Surrogate-model predictions (not calculations):

an ML model of a dielectric-dependent hybrid with spin–orbit coupling predicts that the interface of LaYO3 with Ba0.5Pb0.5TiO3 (substrate: BaSnO3(001)) (remark: this method failed a lab check) has a conduction band step from LaYO3 to Ba0.5Pb0.5TiO3 of -3.44 eV.
an ML model of a dielectric-dependent hybrid with spin–orbit coupling gives the interface of β-Al0.75In0.25GaO3 with β-(Al0.375Ga0.625)2O3 (substrate: β-Al1.25Ga0.75O3(001)) (remark: this method failed a lab check) a conduction band step from β-Al0.75In0.25GaO3 to β-Al0.75Ga1.25O3 of 0.31 eV.
an ML model of a dielectric-dependent hybrid with spin–orbit coupling predicts that β-Al0.75In0.25GaO3/β-Al1.5Ga0.5O3 on β-Ga2O3(001) (remark: this method failed a lab check) has a conduction band step from β-Al0.75In0.25GaO3 to β-Al1.5Ga0.5O3 of 0.82 eV.
an ML model of a dielectric-dependent hybrid with spin–orbit coupling gives the interface of β-Ga2O3 with β-AlGaO3 (substrate: β-Al0.25In0.5Ga1.25O3(010)) (remark: this method failed a lab check) a conduction band step from β-Ga2O3 to β-AlGaO3 of 0.99 eV.
an ML model of a dielectric-dependent hybrid with spin–orbit coupling gives β-Al0.75In0.25GaO3/β-Al1.25Ga0.75O3 on β-Ga2O3(−201) (remark: this method failed a lab check) a conduction band step from β-Al0.75In0.25GaO3 to β-Al1.25Ga0.75O3 of 0.49 eV.
an ML model of a dielectric-dependent hybrid with spin–orbit coupling predicts that the interface of β-Al0.75In0.25GaO3 with β-(Al0.25Ga0.75)2O3 (substrate: β-Al1.25In0.25Ga0.5O3(010)) (remark: this method failed a lab check) has a conduction band step from β-Al0.75In0.25GaO3 to β-Al0.5Ga1.5O3 of -0.01 eV.
an ML model of a dielectric-dependent hybrid with spin–orbit coupling gives SrSn0.5Ti0.5O3/KNbO3 on K0.5Na0.5NbO3(001) (remark: this method failed a lab check) a conduction band step from SrSn0.5Ti0.5O3 to KNbO3 of -2.06 eV.
an ML model of a dielectric-dependent hybrid with spin–orbit coupling gives the interface of AgNbO3 with SrTiO3 (substrate: BaSnO3(001)) (remark: this method failed a lab check) a conduction band step from AgNbO3 to SrTiO3 of 0.55 eV.
an ML model of a dielectric-dependent hybrid with spin–orbit coupling gives the interface of PbZr0.25Ti0.75O3 with KNbO3 (substrate: LaScO3(001)) (remark: this method failed a lab check) a conduction band step from PbZr0.25Ti0.75O3 to KNbO3 of -0.36 eV.
an ML model of a dielectric-dependent hybrid with spin–orbit coupling gives the interface of β-(In0.25Ga0.75)2O3 with β-AlGaO3 (substrate: β-Al0.25Ga1.75O3(−201)) (remark: this method failed a lab check) a conduction band step from β-In0.5Ga1.5O3 to β-AlGaO3 of 1.08 eV.
an ML model of a dielectric-dependent hybrid with spin–orbit coupling predicts that the interface of LaGaO3 with NaTaO3 (substrate: NaSbO3(001)) (remark: this method failed a lab check) has a conduction band step from LaGaO3 to NaTaO3 of -1.61 eV.
an ML model of a dielectric-dependent hybrid with spin–orbit coupling predicts that the interface of La0.5Y0.5Al0.75In0.25O3 with KNbO3 (substrate: BaTiO3(001)) (remark: this method failed a lab check) has a conduction band step from La0.5Y0.5Al0.75In0.25O3 to KNbO3 of -3.45 eV.
an ML model of a dielectric-dependent hybrid with spin–orbit coupling gives BaSn0.5Ti0.5O3/LaScO3 on KNbO3(001) (remark: this method failed a lab check) a conduction band step from BaSn0.5Ti0.5O3 to LaScO3 of 1.49 eV.
an ML model of a dielectric-dependent hybrid with spin–orbit coupling predicts that the interface of Ba0.5Sr0.5Ti0.5Ge0.5O3 with La0.5Y0.5Al0.25Sc0.75O3 (substrate: SrHfO3(001)) (remark: this method failed a lab check) has a conduction band step from Ba0.5Sr0.5Ti0.5Ge0.5O3 to La0.5Y0.5Al0.25Sc0.75O3 of 2.01 eV.
an ML model of a dielectric-dependent hybrid with spin–orbit coupling predicts that the interface of SrZr0.5Ti0.5O3 with LaSc0.75Y0.25O3 (substrate: BiInO3(001)) (remark: this method failed a lab check) has a conduction band step from SrZr0.5Ti0.5O3 to LaSc0.75Y0.25O3 of 1.85 eV.
an ML model of a dielectric-dependent hybrid with spin–orbit coupling predicts that β-Al0.25In0.25Ga1.5O3/β-Al1.25Ga0.75O3 on β-Al1.5In0.25Ga0.25O3(010) (remark: this method failed a lab check) has a conduction band step from β-Al0.25In0.25Ga1.5O3 to β-Al1.25Ga0.75O3 of 1.40 eV.
an ML model of a dielectric-dependent hybrid with spin–orbit coupling predicts that the interface of La0.5Bi0.5ScO3 with KTaO3 (substrate: AgTa0.75Nb0.25O3(001)) (remark: this method failed a lab check) has a conduction band step from La0.5Bi0.5ScO3 to KTaO3 of -1.08 eV.
an ML model of a dielectric-dependent hybrid with spin–orbit coupling predicts that the interface of β-Al0.75In0.25GaO3 with β-Al1.25In0.25Ga0.5O3 (substrate: β-Al0.5Ga1.5O3(010)) (remark: this method failed a lab check) has a conduction band step from β-Al0.75In0.25GaO3 to β-Al1.25In0.25Ga0.5O3 of 0.24 eV.
an ML model of a dielectric-dependent hybrid with spin–orbit coupling predicts that the interface of Sr0.5Ca0.5HfO3 with PbSn0.75Ti0.25O3 (substrate: SrSnO3(001)) (remark: this method failed a lab check) has a conduction band step from Sr0.5Ca0.5HfO3 to PbSn0.75Ti0.25O3 of -2.00 eV.
an ML model of a dielectric-dependent hybrid with spin–orbit coupling predicts that the interface of Ba0.5Sr0.5HfO3 with Ba0.5Sr0.5Hf0.25Ti0.75O3 (substrate: NdScO3(001)) (remark: this method failed a lab check) has a conduction band step from Ba0.5Sr0.5HfO3 to Ba0.5Sr0.5Hf0.25Ti0.75O3 of -1.92 eV.
an ML model of a dielectric-dependent hybrid with spin–orbit coupling gives the interface of β-AlIn0.25Ga0.75O3 with β-(Sc0.125Ga0.875)2O3 (substrate: β-Al0.25Ga1.75O3(010)) (remark: this method failed a lab check) a conduction band step from β-AlIn0.25Ga0.75O3 to β-Sc0.25Ga1.75O3 of -0.34 eV.
an ML model of a dielectric-dependent hybrid with spin–orbit coupling predicts that the interface of β-(In0.25Ga0.75)2O3 with β-(In0.125Ga0.875)2O3 (substrate: β-Al1.25Ga0.75O3(−201)) (remark: this method failed a lab check) has a conduction band step from β-In0.5Ga1.5O3 to β-In0.25Ga1.75O3 of 0.17 eV.
an ML model of a dielectric-dependent hybrid with spin–orbit coupling gives KNb0.75Sb0.25O3/LaGa0.5Sc0.5O3 on PrScO3(001) (remark: this method failed a lab check) a conduction band step from KNb0.75Sb0.25O3 to LaGa0.5Sc0.5O3 of 3.44 eV.
an ML model of a dielectric-dependent hybrid with spin–orbit coupling gives the interface of NaTa0.25Sb0.75O3 with SrZr0.5Hf0.5O3 (substrate: NdGaO3(001)) (remark: this method failed a lab check) a conduction band step from NaTa0.25Sb0.75O3 to SrZr0.5Hf0.5O3 of 2.05 eV.